Surrogate-model predictions

surrogate r²SCAN+rVV10 run on HoRh(110) (Pm-3m)/TiRu(100) (Pm-3m) interface finished: work of separation = 3.74 J/m²
surrogate r²SCAN+rVV10 run on cerium(111)/carbon(110) (diamond structure) (remark: this method failed its lab check) finished: work of separation = 4.46 J/m²
surrogate r²SCAN+rVV10 run on magnesium(10-10) (P63/mmc)/nickel monosilicide (011) (Pnma) interface finished: work of separation = 2.63 J/m²
surrogate r²SCAN+rVV10 run on Fm-3m VH2(110) on Pnma IrGe(001) finished: work of separation = 2.37 J/m²
surrogate r²SCAN+rVV10 run on Pm-3m SrTl(100) on P-3m1 La2O3(0001) (remark: this method failed a lab check: work of separation) finished: work of separation = 0.77 J/m²
surrogate r²SCAN+rVV10 run on tin(IV) fluoride (001) (I4/mmm)/MgAl2C2(0001) (P-3m1) interface finished: work of separation = 1.23 J/m²
surrogate r²SCAN+rVV10 run on Hf3Ge2(110) (P4/mbm)/aluminum phosphate (10-10) (P3121) interface (remark: this method failed a lab check: work of separation) finished: work of separation = 1.61 J/m²
surrogate r²SCAN+rVV10 run on vanadium diboride (10-11) (P6/mmm)/Ni3Sn4(100) (C2/m) interface finished: work of separation = 3.08 J/m²
surrogate r²SCAN+rVV10 run on P-3m1 Ni2In3(0001) on I4/mmm WSi2(110) finished: work of separation = 2.28 J/m²
surrogate r²SCAN+rVV10 run on Pm-3m SrHg(110) on P63/mmc Pt2Si3(0001) finished: work of separation = 2.02 J/m²
surrogate r²SCAN+rVV10 run on Nb3Si2(110) (P4/mbm)/PtSn(10-11) (P63/mmc) interface finished: work of separation = 3.74 J/m²
surrogate r²SCAN+rVV10 run on molybdenum diphosphide (010) (Cmc21)/Cr3C(001) (Pnma) interface finished: work of separation = 5.07 J/m²
surrogate r²SCAN+rVV10 run on BiAlO3(11-20) (R3c)/Y3TaO7(100) (C2221) interface finished: work of separation = 1.63 J/m²
surrogate r²SCAN+rVV10 run on CuAu(110) (P4/mmm)/copper(110) (Fm-3m) interface finished: work of separation = 2.94 J/m²
surrogate r²SCAN+rVV10 run on indium(001) (I4/mmm)/silicon diselenide (010) (Ibam) interface (remark: this method failed a lab check: work of separation) finished: work of separation = 0.25 J/m²
surrogate r²SCAN+rVV10 run on palladium silicide (10-10) (P-62m)/zinc tin antimonide (101) (I-42d) interface (remark: this method failed a lab check: work of separation) finished: work of separation = 1.66 J/m²
surrogate r²SCAN+rVV10 run on scandium monogermanide (001) (Cmcm)/bismuth(0001) (R-3m) interface finished: work of separation = 0.68 J/m²
surrogate r²SCAN+rVV10 run on Y5Ge3(10-10) (P63/mcm)/ZrW2(110) (Fd-3m) interface finished: work of separation = 3.58 J/m²
surrogate r²SCAN+rVV10 run on TmAu(110) (Pm-3m)/RbTbS2(10-14) (R-3m) interface (remark: this method failed a lab check: work of separation) finished: work of separation = 1.23 J/m²
surrogate r²SCAN+rVV10 run on BST50(110) (I4mm) [perovskite (100)]/strontium hydride chloride (001) (P4/nmm) interface finished: work of separation = 0.79 J/m²
surrogate r²SCAN+rVV10 run on Pbam Y4C5(100) on Pm-3n Mo3Ge(111) finished: work of separation = 2.51 J/m²
surrogate r²SCAN+rVV10 run on ThNi2(0001) (P6/mmm)/hafnium diboride (11-20) (P6/mmm) interface finished: work of separation = 5.16 J/m²
surrogate r²SCAN+rVV10 run on V(110) on In2O3(01−12) (corundum structure) (remark: this method failed a lab check: a work of adhesion's change between two substrates) finished: work of separation = 4.11 J/m²
surrogate r²SCAN+rVV10 run on iridium(001)/Ta-terminated tantalum nitride (10−12) (tungsten carbide structure) (remark: this method has passed no lab check, and failed one on pairs that react) finished: work of separation = 6.01 J/m²